# Estimates from a network trained on simulations (not calculations)

Calculations on Al5FeCa (P4/mmm, no. 123) with ML-r²SCAN yield a calculated density of 3.09 g/cm3.
With ML-r²SCAN, we obtain for AlMnW8 (P4/m, no. 83) a largest magnetic moment from the spin density integrated over an atomic sphere of 2.93 μ_B.
With ML-r²SCAN shifted to the HSE06 gap, we obtain for Tl2Ce3Cs4F15 (C2/c, no. 15) a refractive index at 589 nm of 1.58.
Calculations on Hf2CaO5 (Pbca, no. 61) with ML-r²SCAN shifted to the HSE06 gap yield a direct-transition absorption onset at α = 10 × 10⁴ cm⁻¹ of 6.68 eV.
Calculations on CsKSn2Sb2 (P3m1) with ML-r²SCAN yield a r2SCAN-calculated gap in the absence of spin-orbit effects of 0.46 eV.
With ML-r²SCAN, we obtain for In9MgSc2 (P4/mmm, no. 123) a dip reflectance of 67.8 %.
With ML-r²SCAN, we obtain for AuPd9Ca2 (P4/mmm, no. 123) an ε″ (interband, 0.5 eV) of 84.
Calculations on NiBaON (P4/nmm, no. 129) with ML-r²SCAN yield a Fermi-level density of states of 0.335 per eV per atom.